Q: What does ML-r2SCAN+U shifted to the HSE06 gap give for Cr2(TeO3)F2 (#62)?
A: The real part of the refractive index for E ∥ c at 589 nm is 1.99.

Q: What does ML-r2SCAN shifted to the HSE06 gap + SOC give for BaSr2Mg3Bi3Te (#14)?
A: The real part of the refractive index for E ∥ c at 589 nm is 3.77.

Task: estimate the ML-r2SCAN+U shifted to the HSE06 gap result for Li3Ni4Pd2F17 (#96).
Answer: real part of the refractive index for E ∥ c at 589 nm 1.69

Q: What does ML-r2SCAN shifted to the HSE06 gap + SOC give for La2ThUO6 (#139)?
A: The real part of the refractive index for E ∥ c at 589 nm is 2.39.

Q: What does ML-r2SCAN shifted to the HSE06 gap give for Ba3HgY8Cu4O20 (#85)?
A: The real part of the refractive index for E ∥ c at 589 nm is 2.09.

Task: estimate the ML-r2SCAN+U shifted to the HSE06 gap result for La2InTlO6 (#148).
Answer: real part of the refractive index for E ∥ c at 589 nm 2.17

Task: estimate the ML-r2SCAN+rVV10 shifted to the HSE06 gap result for SiPF (#160).
Answer: real part of the refractive index for E ∥ c at 589 nm 2.00

Task: estimate the ML-r2SCAN shifted to the HSE06 gap result for Mg2ZnSnO5 (#36).
Answer: real part of the refractive index for E ∥ c at 589 nm 1.85